## Sr4GaGe4 (#137)
ML-r²SCAN+rVV10 results
ε_2^inter(2 eV): 14

## IrGa5 (C2/m)
ML-r2SCAN results
ε_2^inter(2 eV): 25

## Ba2Mg12Au7 (#174)
ML-r2SCAN results
ε_2^inter(2 eV): 14

## LaZn3In12Co3Ir3 (#166)
ML-r2SCAN results
ε_2^inter(2 eV): 22

## Zr4MgZn5 (#123)
ML-r2SCAN results
ε_2^inter(2 eV): 24

## Fe2Cr3Ge (P-3m1)
ML-r2SCAN results
ε_2^inter(2 eV): 26

## La10Zn9Ga2FeAg (#139)
ML-r2SCAN results
ε_2^inter(2 eV): 22

## La2Nb2Al7CuAu6 (#143)
ML-r2SCAN results
ε_2^inter(2 eV): 20